compound	symmetry	method	modulus of rigidity [GPa]
tetragonal CeNiSb2	P4/nmm	ML-r2SCAN meta-GGA	36.4
UNiAs2	P4/nmm	ML-GGA-PBEsol	60
TlAsS2	R-3	ML-r2SCAN meta-GGA	8.1
monoclinic HLi2O4V	P2_1	ML-r2SCAN+D4	17.8
tetragonal Li2S4SnSr	I-4	ML-r2SCAN meta-GGA	16.4
NdZn2Ga2	I4/mmm	ML-r2SCAN meta-GGA	55
orthorhombic InLu2N3	Cmc2_1	ML-GGA-PBEsol	56
tetragonal Ga2HfS6Zn	I-4	ML-r2SCAN+rVV10	21.1
monoclinic As3BaCuLaSe3Te3	Pc	ML-r2SCAN meta-GGA	16.5
orthorhombic AlO3Pr	Cmcm	ML-r2SCAN meta-GGA	61
BaPdPtZn	R3m	ML-r2SCAN meta-GGA	26.3
orthorhombic F4GaLi	Cmmm	ML-r2SCAN+U	43.7
cubic Ba3Bi4Hg3	I-43d	ML-r2SCAN+rVV10	18.5
BaSrAg2Bi2	P-3m1	ML-r2SCAN+rVV10	26.7
tetragonal HfPt2Rh4V	P4/mmm	ML-r2SCAN meta-GGA	131
tetragonal AlGa3Ir4O4Sr2	P4mm	ML-r2SCAN meta-GGA	66